| Crystal | Space group | System | Functional | Remark | Result |
|---|---|---|---|---|---|
| NiO2 | P63mc | (10-11)-oriented surface | an ML model of the study of adsorption in HSE06+D4 (starting from r2SCAN's structures) | - | HSE06-D4 adsorption energy of CO -1.57 eV |
| melt-quenched amorphous Al2O3-Ga2O3-SnO2 (16.5 mol% SnO2 and 15.6 mol% Ga2O3, balance Al2O3) | - | - | ML-r²SCAN | a learned potential made the glass | static k value 9.7 |
| NiInAlBr6 | P-1 | - | ML-r2SCAN+U+rVV10 | - | formation energy -0.93 eV/atom |
| K2Pt(111) (Fm-3m) with a Ta4N5(100) (I4/m) overlayer | - | - | ML-r2SCAN+rVV10 with HSE06 band edges | this method failed a lab check | electron Schottky barrier 0.07 eV |